Rough figures, taken from calculations and perturbed at random.

Our approximate r2SCAN estimate of the ΔE_seg (bulk Si → interface) for In in place of Ge or Si at the interface of Si on Si0.75Ge0.25(001) (0.83×10¹⁴ per cm²) (remark: the alloy is an ordered stand-in) is -0.15 eV.
Result for a substitutional C impurity (As or P site) at the In0.5Ga0.5As/InP(001) interface (1.43×10¹⁴ per cm²), approximate HSE06 level, interfacial segregation energy relative to bulk InP: about -0.28 eV.
We consider the Ge/Si(110) heterojunction with Sn on an interfacial Ge or Si site (1.59×10¹⁴ per cm²), for which the approximate r2SCAN ΔE_seg (bulk Ge → interface) is -0.11 eV.
Note on a substitutional Se impurity (As or P site) at the In0.5Al0.5As/InP(001) interface (1.43×10¹⁴ per cm²): interfacial segregation energy relative to bulk In0.5Al0.5As with approximate HSE06 is -0.08 eV.
